trigonal K2LiRhBr6 (P-3m1) | ML-hybrid DFT (HSE06) | predicted Eg 2.8 eV
HfTe2/SnO monolayer | ML-r²SCAN+rVV10 with HSE06 band edges (remark: this method failed a lab check) | ΦBn 2.6 eV
film of bcc Na(110) on tetragonal Ta2Si(112) | ML-r²SCAN+rVV10 (remark: this method failed a lab check) | work of separation 1.3 J m⁻²
ZnSTe (Te fraction 0.4375)–In0.5625Al0.1875Ga0.25As heterointerface, pseudomorphic on GaAs(110) | ML-HSE06+SOC (remark: this method failed a lab check) | conduction-band offset (second layer minus the first layer) -0.6 eV
tetragonal KTcF8 (P4/nmm) | ML-DFT (r2SCAN) (remark: without LO-TO splitting) | maximum zone-center phonon frequency (no LO-TO splitting) 735 cm^-1
trigonal Na2Al4O7 (P-3) | ML-hybrid DFT (HSE06) | predicted Eg 6.0 eV
tetragonal ordered Cd0.75Zn0.25Se (I-42m) | ML-DFT (r2SCAN) | ion-clamped dielectric constant (r²SCAN) 6.5
orthorhombic CoTaO4 (Pnc2), point defect W_Ta | ML-DD-RSH-CAM (remark: further charges may be stable) | (0/1−) level relative to the valence band maximum 3.5 eV
ZnSnSb2 (I-42d), Au on Sn's site | ML-r²SCAN+rVV10 with HSE06 band edges (remark: further charges may be stable) | (0/1−) level relative to the valence band maximum 0.0 eV
amorphous Fe64B33Ga3 | ML-DFT (r2SCAN) (remark: a learned potential made the glass) | formation energy per atom 0.0 eV per atom
Lu3Mn5Ge10Ru2 (P-1) | ML-DFT (r2SCAN) | bulk modulus B 103 GPa
monoclinic Ba5CaO6 (C2/m), point defect N_O | ML-hybrid DFT (HSE06) (remark: further charges may be stable) | (1+/0) level relative to the valence band maximum 1.1 eV
orthorhombic KLi2As (Pmmn) | ML-DFT (r2SCAN) | total (electronic + ionic) dielectric constant 10
triclinic Bi7Ta3O18 (P1), point defect H_i | an ML model of the study of a defect (r²SCAN, against HSE06's band edges, with one trapped carrier's self-interaction removed) (remark: further charges may be stable) | E_form (mid-gap Fermi level, growth conditions favoring the defect) 0.3 eV
monoclinic CuBr2·4H2O (P21/c) | ML-hybrid DFT (HSE06) | high-frequency dielectric constant 2.9
SrHf0.5Ti0.5O3/La0.5Bi0.5In0.5Lu0.5O3 on NdGaO3(001) | an ML model of a dielectric-dependent hybrid+SOC (remark: this method failed a lab check) | valence-band offset (first layer minus the second layer) -1.2 eV
tetragonal Ba3La2O7 (I4/mmm) | ML-DFT (r2SCAN) | r2SCAN plasma frequency 1.7 eV
trigonal CdGa35N36 (P3m1) | ML-DFT (r2SCAN) | predicted Eg 0.0 eV
film of tetragonal ZrSiSe(001) on WC-type MoP(10-10) | ML-r²SCAN+rVV10 (remark: this method failed a lab check) | work of separation 0.4 J m⁻²
amorphous Ga15Si18Te45Se22 | ML-r²SCAN+D3 (remark: a learned potential made the glass) | formation energy per atom -0.2 eV per atom
orthorhombic CaTi5O11 (Pnma) | ML-r²SCAN+U | shear modulus 66 GPa
orthorhombic NbSbO4 (Pna21), point defect Pm_Sb, in the growth that favours it most | ML-r²SCAN with HSE06 band edges (remark: further charges may be stable) | defect formation energy E^f for a mid-gap Fermi level 0.7 eV
ZrPt3 on top of GaN(10-10) | ML-DFT (r2SCAN) | interfacial energy γ 1.4 J m⁻²
Zr2Rh on top of Si(100), with Be segregation | ML-r²SCAN with HSE06 band edges (remark: this method failed a lab check) | ΦBn 0.4 eV